Estimates for ideal, clean interfaces

compound  method  remark  result
Pnna SnWO4(010) on P-3m1 MgI2(0001)  estimated r²SCAN+rVV10  -  ideal work of separation (W_sep) 0.17 J/m²
P6/mmm LaZn5(10-10)/F-43m BeTe(100) junction  estimated r²SCAN+rVV10  this method failed a lab check: work of separation  ideal work of separation (W_sep) 1.75 J/m²
Fm-3m ErSb(100)/Fm-3m Ni(111) junction  estimated r²SCAN+rVV10  -  ideal work of separation (W_sep) 2.55 J/m²
P21/c MoO2(10-1)/P4/mbm V3B2(100) junction  estimated r²SCAN+rVV10  -  ideal work of separation (W_sep) 3.43 J/m²
Ca(001)/BN(110) (zinc blende structure) interface  estimated r²SCAN+rVV10  this method failed its lab check  separation work 1.42 J/m²
Fm-3m Rh(111)/P4/mmm FePt(001) junction  estimated r²SCAN+rVV10  -  ideal work of separation (W_sep) 5.11 J/m²
Pm-3m SrHg(110) on Fm-3m Ag(100)  estimated r²SCAN+rVV10  -  ideal work of separation (W_sep) 1.7 J/m²
Pm-3m RbAu(100)/Pnma SrZrO3(101) junction  estimated r²SCAN+rVV10  -  ideal work of separation (W_sep) 0.78 J/m²
Fm-3m K2Se(111)/Ibam SiS2(100) junction  estimated r²SCAN+rVV10  -  ideal work of separation (W_sep) 0.18 J/m²
Fm-3m Al(110)/P42/mnm CoGa3(100) junction  estimated r²SCAN+rVV10  -  ideal work of separation (W_sep) 2.22 J/m²
I-42d AgAlS2(101)/Fm-3m NaCl(110) junction  estimated r²SCAN+rVV10  -  ideal work of separation (W_sep) 0.45 J/m²
I4/mcm CoSn2(100) on I-42d CuBSe2(101)  estimated r²SCAN+rVV10  this method failed a lab check: work of separation  ideal work of separation (W_sep) 1.2 J/m²
P6/mmm MgB2(10-10)/P42/mnm TiO2(100) junction  estimated r²SCAN+rVV10  this method failed a lab check: work of separation  ideal work of separation (W_sep) 2.06 J/m²
P63/mmc GaS(0001)/Pnma SrCaSi(001) junction  estimated r²SCAN+rVV10  -  ideal work of separation (W_sep) 0.79 J/m²
R-3m PtCoO2(01-12)/Pm-3m YPt3(100) junction  estimated r²SCAN+rVV10  -  ideal work of separation (W_sep) 2.66 J/m²
I-4 Ni3P(110) on Fd-3m Si(110)  estimated r²SCAN+rVV10  this method failed a lab check: work of separation  ideal work of separation (W_sep) 2.57 J/m²